{"formula": "spinel CdIn2S4", "xc": "ML-r²SCAN", "hole mass [m_e]": 1.40}
{"formula": "CsZnGaS3", "sg": "P2/m", "xc": "ML-r2SCAN+rVV10", "hole mass [m_e]": 1.57}
{"formula": "Be3MgS4", "sg": "P-43m", "xc": "ML-r2SCAN+rVV10", "hole mass [m_e]": 0.92}
{"formula": "Pb3Se4S2", "sg": "P4/mcc", "xc": "ML-r²SCAN", "hole mass [m_e]": 0.41}
{"formula": "Zn4CdCoSe6", "sg": "I-42d", "xc": "ML-r2SCAN+rVV10", "hole mass [m_e]": 1.19}
{"formula": "Rb2YScTe4", "sg": "P2/m", "xc": "ML-r2SCAN+rVV10", "hole mass [m_e]": 0.49}
{"formula": "BaSrCZrO6", "sg": "P2_1", "xc": "ML-r²SCAN", "hole mass [m_e]": 3.6}
{"formula": "BaYCuSe3", "sg": "P2_1/m", "xc": "ML-r²SCAN", "hole mass [m_e]": 1.06}